Output of a DFT surrogate for materials that may not exist (not simulated directly):

Compound; Symmetry; Case; Theory; Remark; Result
amorphous Ge9P12In9Se70; -; -; ML-r2SCAN meta-GGA; a learned potential made the glass; total dielectric constant (electronic + ionic) 11.4
GaAs₁₋ₓSbₓ (x = 0.5)/ZnₓCd₁₋ₓS (x = 0.4375) heterostructure, pseudomorphic on GaAs(110); -; -; ML-HSE06 with spin–orbit coupling; this method failed a lab check; CBO (Zn₀.₄₃₇₅Cd₀.₅₆₂₅S − GaAs₀.₅Sb₀.₅) -0.31 eV
tetragonal Cd7 Cs4 F36 Fr12 Sr1; P4/mmm; -; ML-r2SCAN meta-GGA; -; Drude plasma energy ħΩ_p 0.85 eV
GaAs covered by a-Sc₀.₉Hf₀.₁O₁.₅₅; -; -; ML-r²SCAN with hybrid band edges; "a learned potential made the glass; this method failed a lab check"; conduction band offset (CBO, Sc₀.₉Hf₀.₁O₁.₅₅ relative to GaAs) 1.98 eV
orthorhombic As14 Ba1 Ho7 In1 Nb7; Immm; -; ML-r2SCAN meta-GGA; -; Drude plasma energy ħΩ_p 2.29 eV
cubic Ta; Im-3m; dilute Mg impurity; ML-r2SCAN meta-GGA; -; heat of solution ΔH_sol from the pure element 1.17 eV
monoclinic Cu1 La1 Se3 Sn1; P2₁/m; -; ML-r2SCAN meta-GGA; -; high-frequency dielectric constant ε∞ (r2SCAN) 9.9
amorphous Si53Ti20N14Mg13 oxide; -; -; ML-r²SCAN+rVV10; a learned potential made the glass; E 74 GPa